ML estimates for real and hypothetical materials (not calculations)

[ML-r2SCAN+U] Na2Ni2Ti2Se7(112) surface (Pc, No. 7): ionization potential = 5.35 eV
[ML-DFT (r2SCAN)] Cd5OTe4 (I-4), (100) surface: ionization potential = 5.52 eV
[ML-DFT (r2SCAN)] BaCa2P2 (C2/m), (100) surface: ionization potential = 3.16 eV
[ML-DFT (r2SCAN)] CaSbO2Cl(001) surface (P2_1/m, No. 11): ionization potential = 6.43 eV
[ML-DFT (r2SCAN)] Sr3SnF2 (Cmcm), (110) surface: ionization potential = 2.48 eV
[ML-r2SCAN+rVV10] Rb2Pb2Ge3(100) surface (I2_13, No. 199): ionization potential = 3.07 eV
[ML-DFT (r2SCAN)] Ba10As2S7 (P21/c), (10-1) surface: ionization potential = 2.97 eV
[ML-DFT (r2SCAN)] SbOF (antimony(III) oxyfluoride) (P4/nmm, No. 129), (001) surface: ionization potential = 5.99 eV
[ML-DFT (r2SCAN)] Cs2SrP2O6(0001) surface (R-3m, No. 166): ionization potential = 3.82 eV
[ML-DFT (r2SCAN)] Mg3Be6Si3P10(-212) surface (P-1, No. 2): ionization potential = 5.03 eV
[ML-DFT (r2SCAN)] TiOCl3(100) surface (P2_1, No. 4): ionization potential = 8.21 eV
[ML-r2SCAN+rVV10] Ag2CdSnTe4(101) surface (I-42m, No. 121): ionization potential = 5.29 eV
[ML-r2SCAN+rVV10] Li5PaS5(01-11) surface (P3, No. 143): ionization potential = 5.45 eV
[ML-r2SCAN+rVV10] NaBr (I4/mmm), (001) surface: ionization potential = 6.71 eV
[ML-r2SCAN+U+rVV10] CaMn(PO4)2(10-12) surface (P-3, No. 147): ionization potential = 7.94 eV
[ML-DFT (r2SCAN)] CdAl2Se2S2(100) surface (C2, No. 5): ionization potential = 6.38 eV